Learned estimates of DFT results (not first-principles results).

Within an ML model of a learned potential, amorphous GaON (42.7 at.% Ga, 43.5 at.% O and 13.7 at.% N) is found to have a density of 4.4 g/cm³.
Within an ML model of a learned potential, amorphous Ga–Ge–Sb (85 at.% Ga, 9 at.% Ge and 6 at.% Sb) is found to have a density of 4.9 g/cm³.
amorphous silicon lanthanum yttrium oxide (La/(Si+La+Y) = 0.33, Y/(Si+La+Y) = 0.33) was studied in an ML model of a learned potential, where its density equals 4.8 g/cm³.
amorphous tellurium yttrium oxide (Y/(Te+Y) = 0.31) was studied in an ML model of a learned potential, where its density equals 4.7 g/cm³.
Within an ML model of a learned potential, amorphous Si80Y20 oxynitride with 26% N is found to have a density of 3.1 g/cm³.
amorphous Fe29Sb71 was studied in an ML model of a learned potential, where its density equals 5.3 g/cm³.
Within an ML model of a learned potential, amorphous Si63Y33Ti4 oxynitride with 39% N is found to have a density of 3.7 g/cm³.
amorphous As–S (33 at.% As and 67 at.% S) was studied in an ML model of a learned potential, where its density equals 2.8 g/cm³.
Within an ML model of a learned potential, amorphous Ge–S (67 at.% Ge and 33 at.% S) is found to have a density of 4.1 g/cm³.
Within an ML model of a learned potential, amorphous Al76Mg20Si4 oxide is found to have a density of 2.9 g/cm³.
Within an ML model of a learned potential, amorphous Si51Ta34Ti15 oxynitride with 40% N is found to have a density of 4.8 g/cm³.
Within an ML model of a learned potential, amorphous silicon aluminum oxide (Al/(Si+Al) = 0.48) is found to have a density of 2.5 g/cm³.
Within an ML model of a learned potential, amorphous magnesium aluminum silicon oxide (Al/(Mg+Al+Si) = 0.41, Si/(Mg+Al+Si) = 0.06) is found to have a density of 2.9 g/cm³.
amorphous silicon lanthanum titanium oxide (La/(Si+La+Ti) = 0.28, Ti/(Si+La+Ti) = 0.1) was studied in an ML model of a learned potential, where its density equals 3.6 g/cm³.
amorphous magnesium aluminum silicon oxide (Al/(Mg+Al+Si) = 0.35, Si/(Mg+Al+Si) = 0.12) was studied in an ML model of a learned potential, where its density equals 2.8 g/cm³.
Within an ML model of a learned potential, amorphous SiMgON (33.7 at.% Si, 2.5 at.% Mg, 51.7 at.% O and 12.1 at.% N) is found to have a density of 2.4 g/cm³.
amorphous silicon yttrium tantalum oxide (Y/(Si+Y+Ta) = 0.27, Ta/(Si+Y+Ta) = 0.04) was studied in an ML model of a learned potential, where its density equals 3.2 g/cm³.
amorphous SiTaON (28.2 at.% Si, 5.8 at.% Ta, 56.1 at.% O and 9.9 at.% N) was studied in an ML model of a learned potential, where its density equals 3.2 g/cm³.
Within an ML model of a learned potential, amorphous Ge–As–Te (23 at.% Ge, 41 at.% As and 36 at.% Te) is found to have a density of 5.1 g/cm³.
Within an ML model of a learned potential, amorphous As–Sb–Se–S (16 at.% As, 22 at.% Sb, 17 at.% Se and 45 at.% S) is found to have a density of 3.9 g/cm³.
amorphous As–Te–Se (24 at.% As, 66 at.% Te and 10 at.% Se) was studied in an ML model of a learned potential, where its density equals 5.4 g/cm³.
amorphous Sb11As5S48Si36 was studied in an ML model of a learned potential, where its density equals 2.3 g/cm³.
amorphous Ge–Te–S (4 at.% Ge, 79 at.% Te and 17 at.% S) was studied in an ML model of a learned potential, where its density equals 5.3 g/cm³.
Within an ML model of a learned potential, amorphous Ge12Sc16S72 is found to have a density of 2.5 g/cm³.